Surrogate-model predictions

Within estimated r2SCAN+rVV10, MgPd (110) [Pm-3m] on a LaMg2 (100) [Fd-3m] substrate is found to have an ideal work of separation of 1.94 J m⁻².
Within estimated r2SCAN+rVV10, Ir (111) [Fm-3m] on a SnSe (100) [Pnma] substrate (remark: this method failed a lab check: work of separation) is found to have an ideal work of separation of 1.75 J m⁻².
Within estimated r2SCAN+rVV10, P4/mmm CoPt(101) on Cmc21 WP2(010) is found to have an ideal work of separation of 2.49 J m⁻².
Within estimated r2SCAN+rVV10, TiB (001) [Pnma] on a NaBr (100) [Fm-3m] substrate (remark: this method failed a lab check: work of separation) is found to have an ideal work of separation of 0.82 J m⁻².
WSi2 (001) [I4/mmm] on a MgSb2O6 (001) [P42/mnm] substrate was studied in estimated r2SCAN+rVV10 (remark: this method failed a lab check: work of separation), where its ideal work of separation equals 3.9 J m⁻².
TiC (100) [Fm-3m] on a PdP2O6 (010) [Pmna] substrate was studied in estimated r2SCAN+rVV10 (remark: this method failed a lab check: work of separation), where its ideal work of separation equals 0.97 J m⁻².
NbN (10-11) [P-6m2] on a WB2 (0001) [P63/mmc] substrate was studied in estimated r2SCAN+rVV10, where its ideal work of separation equals 4.49 J m⁻².
Fd-3m YIr2(111) on Pmc21 AlGaN2(010) [wurtzite (10-10)] was studied in estimated r2SCAN+rVV10 (remark: this method failed a lab check: work of separation), where its ideal work of separation equals 2.51 J m⁻².
Within estimated r2SCAN+rVV10, Y3Ge5 (001) [Fdd2] on an Ir2P (100) [Fm-3m] substrate is found to have an ideal work of separation of 5.41 J m⁻².
Within estimated r2SCAN+rVV10, TaNi2 (110) [I4/mmm] on a Ca4P2O (001) [I4/mmm] substrate (remark: this method failed a lab check: work of separation) is found to have an ideal work of separation of 1.69 J m⁻².
NiSi (001) [Pnma] on a BaBr2 (001) [Pnma] substrate was studied in estimated r2SCAN+rVV10 (remark: this method failed a lab check: work of separation), where its ideal work of separation equals 0.53 J m⁻².
the rock salt-type ZrN (110)–K (110) interface was studied in estimated r2SCAN+rVV10 (remark: this method has passed no lab check, and failed one on pairs that react), where its ideal work of separation equals 0.96 J m⁻².
Ni3Sn4 (100) [C2/m] on a BaPd (010) [Cmcm] substrate was studied in estimated r2SCAN+rVV10, where its ideal work of separation equals 1.64 J m⁻².
Nb6C5 (021) [C2/m] on a V (100) [Im-3m] substrate was studied in estimated r2SCAN+rVV10, where its ideal work of separation equals 4.31 J m⁻².
Within estimated r2SCAN+rVV10, TaIrTe4 (001) [Pmn21] on a Sm (0001) [P63/mmc] substrate is found to have an ideal work of separation of 1.82 J m⁻².
Within estimated r2SCAN+rVV10, Cu3Al (001) [Pmmn] on a NaTmS2 (0001) [R-3m] substrate (remark: this method failed a lab check: work of separation) is found to have an ideal work of separation of 0.55 J m⁻².